ordered Sr0.8Ca0.2Mg (P4/mmm) by ML-r2SCAN meta-GGA → phonon free energy Fph(100 K) 15.3 meV per atom
Cu4PoTeO6 (P1) by ML-r2SCAN+U → phonon free energy Fph(100 K) 49.3 meV per atom